Surrogate-model predictions

P6_3/mmc V2GaC (0001) on top of Pmmn Cu3Ge (001) by ML-r2SCAN+rVV10 -> ideal work of separation (W_sep) 4.1 J m⁻²
Im-3m Na (110) on top of Pbcn Mo2C (111) by ML-r2SCAN+rVV10 -> ideal work of separation (W_sep) 1.5 J m⁻²
P6/mmm LaCu2 (10-11) on top of P6_3mc ZnO (10-10) by ML-r2SCAN+rVV10 (remark: this method failed a lab check: work of separation) -> ideal work of separation (W_sep) 2.4 J m⁻²
P6/mmm CoSn (0001) on top of P6/mmm LaZn5 (11-21) by ML-r2SCAN+rVV10 -> ideal work of separation (W_sep) 3.1 J m⁻²